ML-r2SCAN+D3 gives AgSr3NOF8 (R3) an enthalpy of formation of -2.94 eV per atom.
ML-r2SCAN predicts that Ti alloyed with Cu (T = 850 K) has a Gibbs free energy of grain boundary segregation of -0.41 eV.
ML-r2SCAN+rVV10 gives Al(111) bonded to PbWO4(101) (remark: this method failed a lab check) a work of separation W_sep of 0.56 J/m^2.
ML-r2SCAN+rVV10 with HSE06 band edges gives a F_O center in inverse perovskite GeOSr3 (Pnma) (at the chemical potential limit most favorable to the defect) (remark: further charges may be stable) an E_form (EF at midgap) of 0.39 eV.